Q: What does ML-r2SCAN give for the largely disordered Al₃Ir/amorphous Al₂O₃ interface (remark: a learned potential made the glass; this method failed a lab check)?
A: The effective work function is 3.63 eV.